Machine-learning estimates, not calculations

{"compound": "wurtzite AlN", "space_group": "P63mc", "system": "defect pair of an arsenic substitutional on aluminum and a sulfur substitutional on nitrogen", "method": "ML-predicted HSE06 hybrid DFT", "remark": "shallow levels aren't counted", "(+/−) charge transition level above the VBM [eV]": 4.27}
{"compound": "α-SnO", "system": "defect pair of a manganese substitutional on tin and an oxygen-site vacancy", "method": "surrogate HSE06 hybrid DFT", "remark": "shallow levels aren't counted", "(0/−) charge transition level above the VBM [eV]": 0.6}
{"compound": "monoclinic HfO2", "space_group": "P21/c", "system": "defect pair of a zirconium substitutional on hafnium and a cobalt interstitial defect", "method": "ML-predicted HSE06 hybrid DFT", "remark": "shallow levels aren't counted", "(+/0) charge transition level above the VBM [eV]": 4.05}
{"compound": "4H-SiC", "system": "defect pair of a nickel substitutional on silicon and a silicon antisite on the carbon site", "method": "ML-HSE06 hybrid DFT", "remark": "shallow levels aren't counted", "(−/2−) charge transition level above the VBM [eV]": 2.58}
{"compound": "monoclinic ZrO2", "system": "defect pair of a silicon substitutional on oxygen and a silicon substitutional on zirconium", "method": "ML-HSE06 hybrid DFT", "remark": "shallow levels aren't counted", "(4+/2+) charge transition level above the VBM [eV]": 2.81}
{"compound": "β-Si3N4", "system": "defect pair of an aluminum substitutional on silicon and a lutetium substitutional on silicon", "method": "ML-HSE06 hybrid DFT", "remark": "shallow levels aren't counted", "(−/2−) charge transition level above the VBM [eV]": 1.76}
{"compound": "wurtzite GaN", "space_group": "P63mc", "system": "F on N's site next to Sn on Ga's site", "method": "ML-predicted HSE06 hybrid DFT", "remark": "shallow levels aren't counted", "(3+/+) charge transition level above the VBM [eV]": 1.44}
{"compound": "theta-Al2O3", "system": "defect pair of a magnesium substitutional on aluminum and a chlorine interstitial defect", "method": "surrogate HSE06 hybrid DFT", "remark": "shallow levels aren't counted", "(+/0) charge transition level above the VBM [eV]": 0.73}